ML estimates for real and hypothetical materials.

Formula; Space group; System; Method; Remark; (0/+1) CTL above the VBM [eV]
tungsten dinitride; Fd3̄m; Se(N); ML-r²SCAN with HSE06 band edges; further charges may be stable; 1.36
Cu2HgSiTe4; I-42m; substitutional scandium on the mercury site; ML-hybrid DFT (HSE06); further charges may be stable; 0.80
Bi₂PdHfO₆; P1̄; V(O); ML-hybrid DFT (HSE06); further charges may be stable; 1.48
gamma-orthorhombic boron; -; Be(B); ML-hybrid DFT (HSE06); further charges may be stable; 0.60
BaMgAsF; P4/nmm; Al(Mg); ML-r²SCAN with HSE06 band edges; further charges may be stable; 2.16
half-Heusler ZrRhSb; -; Te(Sb); ML-DD-RSH-CAM; further charges may be stable; 1.44
GaGeO₃; P3̄1m; Fe(Ga); ML-hybrid DFT (HSE06); further charges may be stable; 0.14
ordered Sr₂Sn₀.₄Ge₀.₆; I4₁/amd; Sc(Sr); ML-hybrid DFT (HSE06); further charges may be stable; 0.50
La₃CuGeSe₇; P6₃; Sb(Ge); ML-r²SCAN+rVV10 with HSE06 band edges; further charges may be stable; 1.21
GaSnIrS2; Cm; Ga on Sn's site; ML-hybrid DFT (HSE06); further charges may be stable; 0.09
MgMo₃S₄; P1; F(S); ML-hybrid DFT (HSE06); further charges may be stable; 1.34
K₃HoSb₂; P3̄m1; Kᵢ; ML-hybrid DFT (HSE06); "further charges may be stable; 4f levels left out"; 1.09
ordered InAs₀.₇₅P₀.₂₅; Pmm2; Ta(As); ML-r²SCAN+rVV10 with HSE06 band edges; further charges may be stable; 0.34
magnesium nitride; P6₃/mmc; C(N); ML-hybrid DFT (HSE06); further charges may be stable; 0.66
double perovskite Ba₂MgUO₆; -; V(O); ML-DD-RSH-CAM; further charges may be stable; 4.23
Ca₂Ge₃O₈; C2/m; Co(Ge); ML-hybrid DFT (HSE06); further charges may be stable; 0.28
ordered Cd₀.₅Zn₀.₅Sb; Pca2₁; V(Cd); ML-hybrid DFT (HSE06); further charges may be stable; 0.02
PNF2; Cmc21; C on N's site; ML-r²SCAN+rVV10 with HSE06 band edges; further charges may be stable; 0.60
barium arsenate; R3̄m; N(O); ML-r²SCAN with HSE06 band edges; further charges may be stable; 1.55
CuMg3AuS5; P1; Au on Mg's site; ML-r²SCAN with HSE06 band edges; further charges may be stable; 0.41
ordered Ba₀.₂₅Sr₀.₇₅O; Cmmm; C(O); ML-hybrid DFT (HSE06); further charges may be stable; 2.15
TiNb₃O₆; R3̄; Cl(O); ML-hybrid DFT (HSE06); further charges may be stable; 1.06
BaZn2O3; Immm; In on Zn's site; ML-r²SCAN with HSE06 band edges; further charges may be stable; 3.08
SrCu₂O₃; P2₁; Srᵢ; ML-hybrid DFT (HSE06); further charges may be stable; 2.33